Approximate values: calculated results with some random noise added.

The approximate HSE06 number for the E_bind (neutral defects, energy cost of separating the pair) of the Si–Lu complex (Si_Hf–Lu_Hf) in monoclinic hafnium oxide is about 0.9 eV.
Approximate HSE06 | the Fe–C complex (Fe_Ga–C_Ga) in GaN (gallium nitride) | E_bind (neutral defects, energy cost of separating the pair) | about 1.17 eV
The approximate HSE06 data give the E_bind (neutral defects, energy cost of separating the pair) for the Sr–Mg complex (Sr_La–Mg_Al) in rhombohedral lanthanum aluminate as 0.27 eV.
With exchange and correlation described by approximate HSE06, the E_bind (neutral defects, energy cost of separating the pair) for the P–F complex (P_S–F_S) in molybdenite (molybdenum disulfide) (No. 194) is 1.4 eV.
Density functional theory with approximate HSE06 puts the E_bind (neutral defects, energy cost of separating the pair) for the O–As complex (O_i–As_Si) in zinc-blende Si0.5Ge0.5 (No. 216, alloy in an ordered configuration) (remark: As_Si–O_i(+1) can rearrange into a lower defect) at 0.16 eV.
The E_bind (neutral defects, energy cost of separating the pair) that approximate HSE06 assigns to Zn on Si's site next to interstitial F in diamond cubic Si (Fd-3m) is 1.78 eV.
The E_bind (neutral defects, energy cost of separating the pair) for N on S's site next to Nb on W's site in 2H-WS2 (P63/mmc), according to approximate HSE06, is about -0.1 eV.
For the S–La complex (S_O–La_Hf) in monoclinic hafnium oxide (remark: a level of La_Hf–S_O may be missing), the approximate HSE06 E_bind (neutral defects, energy cost of separating the pair) is 1.33 eV.
The approximate HSE06 functional places the E_bind (neutral defects, energy cost of separating the pair) for the N–Ga complex (N_O–Ga_Si) in α-quartz silica (No. 154) at 1.97 eV.
